formula, space group, theory, double refraction at long wavelengths
Ag3IO3Te, R3m, ML-r²SCAN+rVV10 shifted to the HSE06 gap, 0.10
ordered Rb0.25Na0.75Li3GeO4, I4/m, ML-r²SCAN shifted to the HSE06 gap, 0.007